Properties predicted by machine learning for known or invented materials (not simulated directly):

Pd5Ru4Ti (P4/mmm) was studied in ML-DFT (r2SCAN), where its Drude plasma frequency equals 5.23 eV.